Values estimated by a neural network for known or invented materials (not calculations)

## TiN(100)/AgAlTe2(103) interface, coincidence cell 2
ML-r²SCAN+rVV10 results
minimum atom–atom distance between film and substrate: 2.04 Å